These calculated values have been blurred a little, so none is exact

We ran approximate HSE06 on a Ta-for-Hf substitution next to a La-for-Hf substitution in polar orthorhombic hafnium oxide (space group Pca2_1, orthorhombic) (remark: some electrons of La_Hf–Ta_Hf(-5) may be the host's own; La_Hf–Ta_Hf(-5) may not be converged; some electrons of Ta_Hf(-4) may be the host's own) and found that its binding energy (positive if they attract) (La_Hf(-1) + Ta_Hf(-4) → La_Hf–Ta_Hf(-5)) is -0.14 eV.
We ran approximate HSE06 on O in an interstitial position next to a P-for-Si substitution in zinc-blende Si0.5Ge0.5 (ordered alloy) (remark: P_Si–O_i(+1) can rearrange into a lower defect; P_Si(+1) can rearrange into a lower defect) and found that its binding energy (positive if they attract) (P_Si(+1) + O_i(0) → P_Si–O_i(+1)) is 0.31 eV.
When Ga on Zr's site next to Ge on Zr's site in monoclinic ZrO2 (space group P21/c) is calculated with approximate HSE06 (remark: the host may rearrange around Ga_Zr–Ge_Zr(+1); the host may rearrange around Ga_Zr–Ge_Zr(+2)), the transition level above valence band (+2/+1) is 0.24 eV.
When a N-for-O substitution next to a Hf-for-Ga substitution in beta-gallium oxide (space group C2/m, monoclinic) is calculated with approximate HSE06, the transition level above valence band (+2/+1) is 1.53 eV.